These calculated values have been blurred a little, so none is exact

1. β-Si3N4, H in interstitial configuration with charge +1: approximate r2SCAN rate-limiting migration barrier (along [0 0 1]) 1.28 eV